Surrogate-model predictions

Task: estimate the ML-r2SCAN+rVV10 result for TbMg(100) on top of Hf(10-10).
Answer: separation work 2.69 J m⁻²

Q: What does ML-r2SCAN+rVV10 give for AlP(100) on top of cubic CdSe(100)?
A: The separation work is 1.06 J m⁻².

Q: What does ML-r2SCAN+rVV10 give for RuAl(110) on top of ScNi2(110)?
A: The separation work is 4.26 J m⁻².

Task: estimate the ML-r2SCAN+rVV10 result for CuAl2(211) on top of Mo(110).
Answer: separation work 3.99 J m⁻²

Q: What does ML-r2SCAN+rVV10 give for Ca4As2O(001) on top of Hg3S2Cl2(100)?
A: The separation work is 1.36 J m⁻².

Q: What does ML-r2SCAN+rVV10 give for ZrIr3(111) on top of TiO2(101) (P4_2/mnm) (remark: this method failed a lab check: work of separation)?
A: The separation work is 2.09 J m⁻².

Task: estimate the ML-r2SCAN+rVV10 result for Fd-3m HfMo2(110) on C2/c Ta6S(10-1).
Answer: separation work 5.2 J m⁻²

Task: estimate the ML-r2SCAN+rVV10 result for Cmc21 MoP2(010) on Im-3m V(110).
Answer: separation work 3.96 J m⁻²

Task: estimate the ML-r2SCAN+rVV10 result for Pm-3m SmRh(111) on I4/mmm MoSi2(101).
Answer: separation work 3.76 J m⁻²

Task: estimate the ML-r2SCAN+rVV10 result for LiC(101) on top of CaO(100).
Answer: separation work 0.66 J m⁻²

Q: What does ML-r2SCAN+rVV10 give for Ta2C(0001) on top of La2Pd2O5(110) (remark: this method failed a lab check: work of separation)?
A: The separation work is 3.31 J m⁻².

Q: What does ML-r2SCAN+rVV10 give for I4/mcm Cr5B3(112) on R-3m Ba2NF(10-14) (remark: this method failed a lab check: work of separation)?
A: The separation work is 2.2 J m⁻².

Task: estimate the ML-r2SCAN+rVV10 result for I4/m CsAgO(110) on P-3m1 SrMg2N2(10-11).
Answer: separation work 0.51 J m⁻²

Q: What does ML-r2SCAN+rVV10 give for Fm-3m Au(110) on R-3m RbHoSe2(0001) (remark: this method failed a lab check: work of separation)?
A: The separation work is 0.43 J m⁻².

Q: What does ML-r2SCAN+rVV10 give for Zr(10-10) on top of Pt2Si(100)?
A: The separation work is 4.23 J m⁻².

Q: What does ML-r2SCAN+rVV10 give for Fm-3m HgF2(110) on I4/mmm K2HgO2(001)?
A: The separation work is 0.69 J m⁻².

Task: estimate the ML-r2SCAN+rVV10 result for LaPb3(111) on top of TiTc(111).
Answer: separation work 2.48 J m⁻²

Task: estimate the ML-r2SCAN+rVV10 result for Ir(111) on top of Pt2Ge(10-10).
Answer: separation work 3.75 J m⁻²

Q: What does ML-r2SCAN+rVV10 give for Li(110) on VC(001) (rock salt structure) (remark: this method has passed no lab check, and failed one on pairs that react)?
A: The ideal work of separation (W_sep) is 2.02 J m⁻².

Q: What does ML-r2SCAN+rVV10 give for F-43m HoNiSb(110) on F-43m ZnS(110)?
A: The separation work is 1.07 J m⁻².

Q: What does ML-r2SCAN+rVV10 give for Sb2Te3(0001) on top of Sc2S3(001)?
A: The separation work is 0.38 J m⁻².

Task: estimate the ML-r2SCAN+rVV10 result for AlTi4N3(0001) on top of Ga4GeO8(001) (remark: this method failed a lab check: work of separation).
Answer: separation work 4.17 J m⁻²

Task: estimate the ML-r2SCAN+rVV10 result for FeSn(20-21) on top of HfSi(210).
Answer: separation work 2.28 J m⁻²

Q: What does ML-r2SCAN+rVV10 give for YIr2(111) on top of NbAs2(001)?
A: The separation work is 3.54 J m⁻².

Task: estimate the ML-r2SCAN+rVV10 result for Fm-3m LaSe(100) on Pnnm PtGe2(110).
Answer: separation work 1.65 J m⁻²

Task: estimate the ML-r2SCAN+rVV10 result for TiAl(110) on top of TlBiS2(10-11) (remark: this method failed a lab check: work of separation).
Answer: separation work 1.72 J m⁻²

Q: What does ML-r2SCAN+rVV10 give for P4/mmm Ba2Nb5O9(001) on Fd-3m NdMg2(100)?
A: The separation work is 2.17 J m⁻².

Task: estimate the ML-r2SCAN+rVV10 result for P-6m2 WC(10-10) on Fm-3m Co(111).
Answer: separation work 5.05 J m⁻²

Task: estimate the ML-r2SCAN+rVV10 result for Pmn21 WTe2(001) on Pnma ThS2(001) (remark: this method failed a lab check: work of separation).
Answer: separation work 0.4 J m⁻²

Q: What does ML-r2SCAN+rVV10 give for Rh(110) on top of BiGaO3(001) (remark: this method failed a lab check: work of separation)?
A: The separation work is 1.35 J m⁻².

Task: estimate the ML-r2SCAN+rVV10 result for Ti3Al(0001) on top of SrZnO2(100) (remark: this method failed a lab check: work of separation).
Answer: separation work 2.36 J m⁻²

Q: What does ML-r2SCAN+rVV10 give for SrGa4(101) on top of AgAlTe2(110) (remark: this method failed a lab check: work of separation)?
A: The separation work is 1.04 J m⁻².